{"compound": "BaThS3", "space_group": "Pnma", "system": "F on S's site", "method": "ML-HSE06", "remark": "further charges may be stable", "(0/−1) acceptor level below the conduction band [eV]": 0.01}
{"compound": "B2 Bi2 La2 O11 Sn1", "space_group": "R3̄c, no. 167", "system": "Mg_{La}", "method": "ML-DD-RSH-CAM", "remark": "further charges may be stable", "(0/−1) acceptor level below the conduction band [eV]": 3.95}
{"compound": "Li3 S2 Sc2 Ta1 Te5", "space_group": "P2₁, no. 4", "system": "Ta_{Li}", "method": "ML-HSE06", "remark": "further charges may be stable", "(0/−1) acceptor level below the conduction band [eV]": 0.01}
{"compound": "Cu6 S8 Se4 Sn3 Zn3", "space_group": "Cm, no. 8", "system": "Hᵢ", "method": "ML-r2SCAN with HSE06 band edges", "remark": "further charges may be stable", "(0/−1) acceptor level below the conduction band [eV]": 0.01}